Rough figures, taken from calculations and perturbed at random

{"formula": "corundum (aluminum oxide)", "case": "nearest-neighbor Vac(O)–C(O) pair", "xc": "approximate HSE06", "E_b for (C(O)–Vac(O))⁻ from C(O)⁻ + Vac(O)⁰ (energy released on pairing) [eV]": 0.78}
{"formula": "ferroelectric orthorhombic hafnia", "case": "nearest-neighbor Y(Hf)–Ta(Hf) pair", "xc": "approximate HSE06", "E_b for (Ta(Hf)–Y(Hf))⁻ from Ta(Hf)⁰ + Y(Hf)⁻ (energy released on pairing) [eV]": -0.21}